Estimates for ideal, clean interfaces

When Fm-3m Au(111) on P-421c Pd4Se(100) is calculated with ML-r2SCAN+rVV10, the W_sep is 3 J m-2.
When P6/mmm LaCu2(10-10) on Fm-3m BaF2(110) is calculated with ML-r2SCAN+rVV10 (remark: this method failed a lab check: work of separation), the W_sep is 0.9 J m-2.
When B2 TiRe(110)/monoclinic Ga₂O₃(100) is calculated with ML-r2SCAN+rVV10 (remark: this method failed a lab check: work of separation), the W_sep is 1.6 J m-2.
We ran ML-r2SCAN+rVV10 on tetragonal TiAl(001)/cubic AlSb(110) (remark: this method failed a lab check: work of separation) and found that its W_sep is 2.6 J m-2.
When Cu(111) in contact with HfSi₂(101) is calculated with ML-r2SCAN+rVV10 (remark: this method has passed no lab check, and failed one on pairs that react), the W_sep is 3 J m-2.
When In(101) on NaTaO3(010) (orthorhombic perovskite structure) is calculated with ML-r2SCAN+rVV10 (remark: this method failed a lab check: a work of adhesion's change between two substrates), the W_sep is 0.5 J m-2.
When Cu(111) in contact with Mo-terminated SrMoO₃(001) is calculated with ML-r2SCAN+rVV10 (remark: this method has passed no lab check, and failed one on pairs that react), the W_sep is 1.7 J m-2.
When P-3m1 TiTe2(0001) on I-42d CuGaSe2(101) is calculated with ML-r2SCAN+rVV10 (remark: this method failed a lab check: work of separation), the W_sep is 0.3 J m-2.
When hexagonal TiB₂(101̄1)/cubic GaSb(111)A is calculated with ML-r2SCAN+rVV10 (remark: this method failed a lab check: work of separation), the W_sep is 1.6 J m-2.
We ran ML-r2SCAN+rVV10 on α-Pt₂Si(112)/trigonal HfSe₂(0001) (remark: this method failed a lab check: work of separation) and found that its W_sep is 0.6 J m-2.
We ran ML-r2SCAN+rVV10 on Fm-3m ThO2(110) on P4/nmm SrTiN2(001) and found that its W_sep is 1.4 J m-2.
We ran ML-r2SCAN+rVV10 on P6/mmm AlB2(10-12) on P63/mmc Ru(10-11) and found that its W_sep is 4.6 J m-2.
We ran ML-r2SCAN+rVV10 on AlB2-type YSi₂(101̄1)/ilmenite-type CaSnO₃(011̄2) (remark: this method failed a lab check: work of separation) and found that its W_sep is 1.5 J m-2.
When R-3c Al2O3(0001) on R-3m BaGeF6(11-20) is calculated with ML-r2SCAN+rVV10, the W_sep is 0.8 J m-2.
When monoclinic Sr₂Ru₃O₁₀(101̄)/rock-salt PaAs(100) is calculated with ML-r2SCAN+rVV10, the W_sep is 5 J m-2.
We ran ML-r2SCAN+rVV10 on cubic BaTe(100)/monoclinic TaON(100) and found that its W_sep is 1 J m-2.
When cubic K₂O(111)/trigonal Ag₂BaS₂(101̄1) is calculated with ML-r2SCAN+rVV10, the W_sep is 0.6 J m-2.
When trigonal SrGeTeO₆(0001)/cubic Si(111) is calculated with ML-r2SCAN+rVV10, the W_sep is 0.5 J m-2.
We ran ML-r2SCAN+rVV10 on Rh(111) on TiAl-ended Ti3AlC(111) (antiperovskite structure) (remark: this method has passed no lab check, and failed one on pairs that react) and found that its W_sep is 5.8 J m-2.
When C2/m Nb6C5(021) on Fm-3m Al(110) is calculated with ML-r2SCAN+rVV10, the W_sep is 2.9 J m-2.
When hexagonal FeSn(101̄0)/tetragonal CsN₃(101) is calculated with ML-r2SCAN+rVV10 (remark: this method failed a lab check: work of separation), the W_sep is 0.5 J m-2.
When Cmcm CaAg(001) on R3m NiS(02-21) is calculated with ML-r2SCAN+rVV10, the W_sep is 2.2 J m-2.
When hexagonal Nb₂GaC(0001)/hexagonal Pd₂Si(0001) is calculated with ML-r2SCAN+rVV10, the W_sep is 4.3 J m-2.
When Pm-3m CsCl(110) on Pnnm FeSe2(101) is calculated with ML-r2SCAN+rVV10, the W_sep is 0.3 J m-2.
When hexagonal Mn₅Ge₃(101̄0)/cubic LaZn(100) is calculated with ML-r2SCAN+rVV10, the W_sep is 2.5 J m-2.
When pyrite-type PdSb₂(100)/fluorite-type NiSi₂(111) is calculated with ML-r2SCAN+rVV10, the W_sep is 1.3 J m-2.
We ran ML-r2SCAN+rVV10 on Pnma Sr2Sn(100) on P-31m CaSb2O6(10-12) and found that its W_sep is 2.6 J m-2.
We ran ML-r2SCAN+rVV10 on hexagonal Zr(0001)/tetragonal ZnCN₂(110) (remark: this method failed a lab check: work of separation) and found that its W_sep is 2.4 J m-2.
We ran ML-r2SCAN+rVV10 on P6/mmm ThNi2(0001) on P-3m1 Zr5Te6(10-10) and found that its W_sep is 2.7 J m-2.
We ran ML-r2SCAN+rVV10 on Pnma Cr3C2(101) on Pn-3m Cu2O(110) (remark: this method failed a lab check: work of separation) and found that its W_sep is 2.4 J m-2.
When CuZn(110) on MoC(10−11) (tungsten carbide structure) is calculated with ML-r2SCAN+rVV10 (remark: this method has passed no lab check, and failed one on pairs that react), the W_sep is 2.9 J m-2.
We ran ML-r2SCAN+rVV10 on P4/mmm Ba2Nb5O9(001) on P4/nmm CuMnAs(001) and found that its W_sep is 1.4 J m-2.